Surrogate-model predictions

## zinc-blende GaAs [F-43m], Si on Ga's site next to Ta on Ga's site
surrogate HSE06 results
binding energy (positive if they attract) (Fermi level at mid-gap): -0.19 eV

## monoclinic ZrO2 [P21/c], C on O's site next to In on Zr's site
ML-HSE06 results
binding energy (positive if they attract) (C_O(+1) + In_Zr(-1) → C_O–In_Zr(0)): 0.71 eV

## α-Al2O3 [R-3c], Li on Al's site next to interstitial Mn
ML-estimated HSE06 results
binding energy (positive if they attract) (Li_Al(-1) + Mn_i(+3) → Li_Al–Mn_i(+2)): 3.22 eV

## h-BN [No. 194], H interstitial next to a W-on-B substitution
ML-predicted HSE06 results
binding energy (positive if they attract) (W_B(+1) + H_i(-1) → W_B–H_i(0)): 2.91 eV

## orthorhombic HfO2 [No. 29], Mn-on-Hf substitution next to a Lu-on-Hf substitution
estimated HSE06 results
binding energy (positive if they attract) (Lu_Hf(-1) + Mn_Hf(+1) → Lu_Hf–Mn_Hf(0)): 0.29 eV

## zinc-blende InP [F-43m], Fe on In's site next to Nb on In's site
ML-HSE06 results
binding energy (positive if they attract) (Fermi level at the conduction band's bottom): 0.1 eV

## 4H-SiC, S-on-C substitution next to an As-on-Si substitution
surrogate HSE06 results
binding energy (positive if they attract) (between neutral defects): 1.05 eV

## cubic C [No. 227], substitutional vanadium dopant next to a substitutional Mg dopant
ML-estimated HSE06 results
binding energy (positive if they attract) (between neutral defects): 4.68 eV

## AlN, missing N atom next to a Sn-on-Al substitution
ML-HSE06 results
binding energy (positive if they attract) (Sn_Al(+1) + v_N(+1) → Sn_Al–v_N(+2)): 0.47 eV

## β-Ga2O3 [No. 12], Li interstitial next to the Cl interstitial
ML-HSE06 results
binding energy (positive if they attract) (between neutral defects): 1.42 eV

## Ge, K interstitial next to a substitutional Sn dopant
estimated HSE06 results
binding energy (positive if they attract) (Sn_Ge(0) + K_i(+1) → Sn_Ge–K_i(+1)): 0.06 eV

## α-quartz GeO2, missing O atom next to a Zn-on-Ge substitution
estimated HSE06 results
binding energy (positive if they attract) (Zn_Ge(-2) + v_O(+2) → Zn_Ge–v_O(0)): 3.76 eV

## GaN, Na-on-Ga substitution next to a Li-on-Ga substitution
surrogate HSE06 results
binding energy (positive if they attract) (Li_Ga(-1) + Na_Ga(0) → Li_Ga–Na_Ga(-1)): 1.32 eV

## Si, Na interstitial next to the Cu interstitial
ML-predicted HSE06 results
binding energy (positive if they attract) (Cu_i(0) + Na_i(+1) → Cu_i–Na_i(+1)): 0.18 eV

## α-SnO [No. 129], Mn interstitial next to an Al-on-Sn substitution
surrogate HSE06 results
binding energy (positive if they attract) (Fermi level at the valence band's top): 0.82 eV

## c-In2O3, Ti-on-In substitution next to a Li-on-In substitution
ML-predicted HSE06 results
binding energy (positive if they attract) (Li_In(0) + Ti_In(+1) → Li_In–Ti_In(+1)): 0.35 eV